Provenance: each value below was estimated by a machine-learned model emulating the named method, and none was calculated or measured. Some random noise has been added.

Q: What is the surrogate r2SCAN+rVV10 interfacial work of separation for Sb (0001) deposited over 11.6 atoms of Cl per square nanometre on LaPO4 (010) (remark: this method failed a lab check: a work of adhesion's change between two substrates)? A: 0.33 J/m^2.
Note on an interstitial Mn atom added to the vacancy-dopant cluster Sn2V in diamond cubic Si (Fd-3m): trapping energy (energy released when the neutral cluster binds one more neutral interstitial) with surrogate HSE06 is about 2.52 eV.
Question: For the Pd (001)-on-MoO2 (100) interface carrying an amount of S equivalent to 3/4 ML (remark: this method has passed no lab check, and failed one on pairs that react), what is the work of separation in surrogate r2SCAN+rVV10? Answer: 0.90 J/m^2.
Surrogate r2SCAN | In (101) in contact with YF3 (010) across an interface containing S at a dose of 7.2e14 cm^-2 (remark: not checked against measurements) | relaxed adhesion energy (work per area to split the interface, minimized over which surface keeps the impurity) | 0.4 J/m^2
The surrogate HSE06 number for the complex binding energy (neutral pair from neutral constituents, positive means attraction) of an O_S-Ti_i pair in tungstenite (tungsten(IV) sulfide) (P63/mmc, no. 194) is about 1.2 eV.
